Estimated by a model fitted to DFT

bcc W(110) on tetragonal MnIr(110) by surrogate r2SCAN+rVV10 -> interfacial work of separation 5.2 J/m²
hexagonal SrPd₅(0001) on hexagonal Cr₂AlC(0001) by surrogate r2SCAN+rVV10 -> interfacial work of separation 5.1 J/m²
Pt(111) deposited on Al-terminated Ta₂AlC(0001) by surrogate r2SCAN+rVV10 (remark: this method has passed no lab check, and failed one on pairs that react) -> interfacial work of separation 5.08 J/m²
rhombohedral BaTiO₃(112̄0) on tetragonal Bi₂OS₂(001) by surrogate r2SCAN+rVV10 -> interfacial work of separation 0.53 J/m²
tetragonal Ni₃P(110) on tetragonal InGaSb₂(112) [zincblende (110)] by surrogate r2SCAN+rVV10 (remark: this method failed a lab check: work of separation) -> interfacial work of separation 1.43 J/m²
C15 LuIr₂(111) on hexagonal Tm(0001) by surrogate r2SCAN+rVV10 -> interfacial work of separation 4.44 J/m²
I4/mmm ZrH2(101) on P-62m SrP(10-10) by surrogate r2SCAN+rVV10 (remark: this method failed a lab check: work of separation) -> interfacial work of separation 1.36 J/m²
P4/mmm MnPt(110) on P-3m1 MgO2H2(0001) by surrogate r2SCAN+rVV10 (remark: this method failed a lab check: work of separation) -> interfacial work of separation 0.45 J/m²
C2/m TaAs2(10-1) on I41/a BaAu2O4(112) by surrogate r2SCAN+rVV10 (remark: this method failed a lab check: work of separation) -> interfacial work of separation 2.69 J/m²
orthorhombic InGaN₂(010) [wurtzite (10-10)] on anti-Ruddlesden–Popper Ca₄Bi₂O(001) by surrogate r2SCAN+rVV10 -> interfacial work of separation 1.14 J/m²
I-42m Ag2BaGeS4(001) on Fm-3m KCl(100) by surrogate r2SCAN+rVV10 -> interfacial work of separation 0.26 J/m²
D022 NbGa₃(001) on β-Mo₂N(101) by surrogate r2SCAN+rVV10 -> interfacial work of separation 3.99 J/m²
P-62m Yb3Si5(10-11) on Fm-3m Al(110) by surrogate r2SCAN+rVV10 -> interfacial work of separation 1.78 J/m²
orthorhombic HfSi₂(001) on β-PbF₂(111) by surrogate r2SCAN+rVV10 (remark: this method failed a lab check: work of separation) -> interfacial work of separation 1.15 J/m²
rutile RuO₂(110) on pyrite-type PdAs₂(100) by surrogate r2SCAN+rVV10 -> interfacial work of separation 1.94 J/m²
hexagonal Sm(0001) on trigonal HfS₂(0001) by surrogate r2SCAN+rVV10 (remark: this method failed a lab check: work of separation) -> interfacial work of separation 2.63 J/m²